# Approximate values from a learned model for real and hypothetical materials (not calculations)

potassium hexachlorotungstate(V) (KWCl6) (space group #15); ML-r2SCAN+U+rVV10; m_h* along c 6.0 mₑ
Rb3TlCl6 (space group P21/c); ML-r2SCAN+rVV10; m_h* along c 13.5 mₑ
Ca3Zr2S7 (space group I4/mmm); ML-r2SCAN+rVV10; m_h* along c 1.12 mₑ
Ca2Ac2Sn3S8 (space group R-3); ML-r2SCAN; m_h* along c 0.63 mₑ
strontium tellurate (SrTeO4) (space group #14); ML-r2SCAN+U+rVV10; m_h* along c 4.0 mₑ
As2PdSe2S2 (space group P21/c); ML-r2SCAN+rVV10; m_h* along c 0.90 mₑ
RbNaB2Cl8 (space group R-3m); ML-r2SCAN+rVV10; m_h* along c 8.5 mₑ
NbK3Te4 (space group #62); ML-r2SCAN+rVV10; m_h* along c 2.11 mₑ
Al2(HPO3)3 (space group P63/m); ML-r2SCAN; m_h* along c 5.6 mₑ
C9H8N2S (space group #78); ML-r2SCAN+rVV10; m_h* along c 6.1 mₑ
Ca5Fe4S11 (space group Pmn21); ML-r2SCAN+rVV10; m_h* along c 2.60 mₑ
Tl2PrCsSe4 (space group #2); ML-r2SCAN+rVV10; m_h* along c 1.12 mₑ
CuLaO2 (space group #166); ML-r2SCAN; m_h* along c 5.1 mₑ
VNb6Na2Cl18 (space group #148); ML-r2SCAN+U; m_h* along c 5.4 mₑ
Ba9Sb2PdO18 (space group #8); ML-r2SCAN+U; m_h* along c 8.7 mₑ
TaHO2 (space group R3m); ML-r2SCAN; m_h* along c 1.50 mₑ
Ga2MnO5 (space group #62); ML-r2SCAN+U; m_h* along c 9.2 mₑ
Ca8Gd2As5At3Se2 (space group Pmmn); ML-r2SCAN+rVV10; m_h* along c 3.8 mₑ
tricalcium aluminate (Ca3Al2O6) (space group #167); ML-r2SCAN+U; m_h* along c 2.10 mₑ
Tl2Nb6GeF18 (space group R-3); ML-r2SCAN+U; m_h* along c 12.2 mₑ
ZnCaRb2As2 (space group #115); ML-r2SCAN+rVV10; m_h* along c 6.0 mₑ
Ga4InAl3Ca8Te20 (space group #12); ML-r2SCAN+rVV10; m_h* along c 1.58 mₑ
ZrSc2Na2S6 (space group #12); ML-r2SCAN; m_h* along c 3.2 mₑ
Ba2Ca4O9 (space group Cm); ML-r2SCAN+U; m_h* along c 3.9 mₑ
SnCaF6 (space group #166); ML-r2SCAN; m_h* along c 5.1 mₑ
HfNaKCl6 (space group #38); ML-r2SCAN+rVV10; m_h* along c 7.6 mₑ
Cd3TiTa3P3O20 (space group #161); ML-r2SCAN; m_h* along c 6.0 mₑ
NiZnSb2O5 (space group #14); ML-r2SCAN+U; m_h* along c 4.6 mₑ
Si5Ni2Ge2Sb2N12 (space group #82); ML-r2SCAN; m_h* along c 4.5 mₑ
C6H3ClF3NO (space group #14); ML-r2SCAN+rVV10; m_h* along c 5.1 mₑ
SrSbF7 (space group #2); ML-r2SCAN; m_h* along c 11.7 mₑ
K4SeSCO3 (space group #156); ML-r2SCAN; m_h* along c 12.0 mₑ